the InAs/In0.625Al0.1875Ga0.1875As heterojunction, pseudomorphic on AlSb(001) was studied in ML-HSE06 + SOC (remark: this method failed a lab check), where its band offset CBM(second layer) − CBM(first layer) equals 0.24 eV. In0.5625Al0.4375As0.5625Sb0.4375/InAs0.6875P0.3125 on InP(001) was studied in ML-HSE06 + SOC (remark: this method failed a lab check), where its band offset CBM(second layer) − CBM(first layer) equals -0.69 eV. the In0.625Ga0.375As/Hg0.5Mg0.5S0.25Se0.4375Te0.3125 heterojunction, pseudomorphic on GaAs(001) was studied in ML-HSE06 + SOC (remark: this method failed a lab check), where its band offset CBM(second layer) − CBM(first layer) equals 0.03 eV. the Hg0.3125Zn0.6875S0.3125Se0.6875/Ge heterojunction, pseudomorphic on Ge(001) was studied in ML-HSE06 + SOC (remark: this method failed a lab check), where its band offset CBM(second layer) − CBM(first layer) equals 0.39 eV. Within ML-HSE06 + SOC, GaSb/In0.0625Ga0.9375Sb on GaSb(001) (remark: this method failed a lab check) is found to have a band offset CBM(second layer) − CBM(first layer) of -0.06 eV. Within ML-HSE06 + SOC, the In0.875Ga0.125As/Al0.375Ga0.625As heterojunction, pseudomorphic on In0.375Al0.625As(110) (remark: this method failed a lab check) is found to have a band offset CBM(second layer) − CBM(first layer) of 0.53 eV. Within ML-HSE06 + SOC, the In0.3125Ga0.6875As0.125P0.875/AlAs0.9375P0.0625 heterojunction, pseudomorphic on Al0.5625Ga0.4375As(001) (remark: this method failed a lab check) is found to have a band offset CBM(second layer) − CBM(first layer) of -0.08 eV. Within ML-HSE06 + SOC, the Si0.96875Ge0.03125/Si0.59375Ge0.40625 heterojunction, pseudomorphic on GaAs(001) (remark: this method failed a lab check) is found to have a band offset CBM(second layer) − CBM(first layer) of 0.32 eV. the GaAs0.25P0.75/In0.4375Ga0.5625As0.1875P0.8125 heterojunction, pseudomorphic on GaAs(001) was studied in ML-HSE06 + SOC (remark: this method failed a lab check), where its band offset CBM(second layer) − CBM(first layer) equals -0.05 eV. the Zn0.4375Mg0.5625Se0.3125Te0.6875/In0.5625Ga0.4375Sb heterojunction, pseudomorphic on InAs0.5Sb0.5(001) was studied in ML-HSE06 + SOC (remark: this method failed a lab check), where its band offset CBM(second layer) − CBM(first layer) equals -0.71 eV. the Ge0.875Sn0.125/In0.125Al0.0625Ga0.8125As0.75P0.25 heterojunction, pseudomorphic on Si(001) was studied in ML-HSE06 + SOC (remark: this method failed a lab check), where its band offset CBM(second layer) − CBM(first layer) equals 0.13 eV. the Al0.1875Ga0.8125As0.9375Sb0.0625/Ge0.875Sn0.125 heterojunction, pseudomorphic on GaAs(110) was studied in ML-HSE06 + SOC (remark: this method failed a lab check), where its band offset CBM(second layer) − CBM(first layer) equals -0.31 eV. Within ML-HSE06 + SOC, MgS0.4375Se0.5625/InAs0.6875P0.3125 on ZnSe0.9375Te0.0625(110) (remark: this method failed a lab check) is found to have a band offset CBM(second layer) − CBM(first layer) of -0.93 eV. Within ML-HSE06 + SOC, the Al0.125Ga0.875As0.6875Sb0.3125/Al0.4375Ga0.5625As heterojunction, pseudomorphic on InP(001) (remark: this method failed a lab check) is found to have a band offset CBM(second layer) − CBM(first layer) of 0.21 eV. Within ML-HSE06 + SOC, the MgSe/In0.4375Ga0.5625Sb heterojunction, pseudomorphic on AlSb(001) (remark: this method failed a lab check) is found to have a band offset CBM(second layer) − CBM(first layer) of -0.48 eV. Within ML-HSE06 + SOC, the In0.5Ga0.5P/AlAs heterojunction, pseudomorphic on Ge(001) (remark: this method failed a lab check) is found to have a band offset CBM(second layer) − CBM(first layer) of -0.06 eV.